Estimated by a model fitted to DFT

estimated r2SCAN+rVV10 predicts that In(101) (I4/mmm) with a TaP(001) (I4₁md) overlayer has a work of interfacial separation of 3.2 J m⁻². estimated r2SCAN+rVV10 predicts that FePt(001) (P4/mmm) with a Zr₃AlN(001) (Cmcm) overlayer has a work of interfacial separation of 4.3 J m⁻². estimated r2SCAN+rVV10 predicts that Ce(111) on ZnAl2O4(001) (spinel structure) (remark: this method failed a lab check: a work of adhesion's change between two substrates) has a work of separation (WoS) of 1.9 J m⁻². estimated r2SCAN+rVV10 predicts that Pm-3m NbO(100) on P-4m2 AlInAs2(001) [zincblende (100)] (remark: this method failed a lab check: work of separation) has a work of interfacial separation of 2 J m⁻². estimated r2SCAN+rVV10 predicts that R3m NiS(11-20) on Im-3m Fe(100) has a work of interfacial separation of 2.9 J m⁻². estimated r2SCAN+rVV10 gives NbRh₃(110) (Pm3̄m) with a CoSi₂(111) (Fm3̄m) overlayer a work of interfacial separation of 4.3 J m⁻². estimated r2SCAN+rVV10 gives PdTe₂(0001) (P3̄m1) with a NiSi(001) (Pnma) overlayer a work of interfacial separation of 1.4 J m⁻². estimated r2SCAN+rVV10 predicts that Pm-3m Mg3NF3(100) on Fm-3m SrF2(110) has a work of interfacial separation of 0.9 J m⁻². estimated r2SCAN+rVV10 predicts that La₃TaO₇(100) (Cmcm) with a Pt₂Ge(101̄0) (P6̄2m) overlayer (remark: this method failed a lab check: work of separation) has a work of interfacial separation of 0.9 J m⁻². estimated r2SCAN+rVV10 predicts that Pm-3m ScRh3(100) on Fm-3m CaF2(111) (remark: this method failed a lab check: work of separation) has a work of interfacial separation of 0.7 J m⁻². estimated r2SCAN+rVV10 gives BaTe₃(001) (P4̄2₁m) with a Ba₂ZnN₂(001) (I4/mmm) overlayer a work of interfacial separation of 0.6 J m⁻². estimated r2SCAN+rVV10 predicts that KAlF₄(001) (P4/mbm) with a HfO₂(010) (Pbca) overlayer has a work of interfacial separation of 0.3 J m⁻². estimated r2SCAN+rVV10 gives PdCoO₂(0001) (R3̄m) with a MoP(101̄0) (P6̄m2) overlayer a work of interfacial separation of 4.8 J m⁻². estimated r2SCAN+rVV10 predicts that HfSe₂(0001) (P3̄m1) with a TlInSe₂(110) (I4/mcm) overlayer has a work of interfacial separation of 0.2 J m⁻². estimated r2SCAN+rVV10 gives LaCd(110) (Pm3̄m) with a Pt(111) (Fm3̄m) overlayer a work of interfacial separation of 4 J m⁻². estimated r2SCAN+rVV10 predicts that TiSi₂(001) (Fddd) with a TaIr₃(111) (Pm3̄m) overlayer has a work of interfacial separation of 5.1 J m⁻². estimated r2SCAN+rVV10 gives CuRhO₂(101̄4) (R3̄m) with a SiC₂N₄(110) (Pn3̄m) overlayer a work of interfacial separation of 0.8 J m⁻². estimated r2SCAN+rVV10 predicts that BaMg₂P₂(0001) (P3̄m1) with a SmSI(0001) (R3̄m) overlayer has a work of interfacial separation of 0.4 J m⁻². estimated r2SCAN+rVV10 gives VIr₃(100) (Pm3̄m) with an Yb(111) (Fm3̄m) overlayer a work of interfacial separation of 3.3 J m⁻². estimated r2SCAN+rVV10 predicts that La₂O₃(011̄1) (P3̄m1) with a BaZnOS(011) (Cmcm) overlayer has a work of interfacial separation of 0.9 J m⁻². estimated r2SCAN+rVV10 gives MgO₂H₂(0001) (P3̄m1) with a ZrNi₃(0001) (P6₃/mmc) overlayer (remark: this method failed a lab check: work of separation) a work of interfacial separation of 0.8 J m⁻². estimated r2SCAN+rVV10 gives LaAlO₃(112̄0) (R3̄c) with a MgF₂(100) (P4₂/mnm) overlayer a work of interfacial separation of 1.7 J m⁻². estimated r2SCAN+rVV10 predicts that Cmcm YGe(010) on Cmmm Ta5B6(010) has a work of interfacial separation of 3.5 J m⁻². estimated r2SCAN+rVV10 predicts that Sr₂GeSe₄(100) (Ama2) with a Mg₂Si(110) (Fm3̄m) overlayer has a work of interfacial separation of 0.7 J m⁻².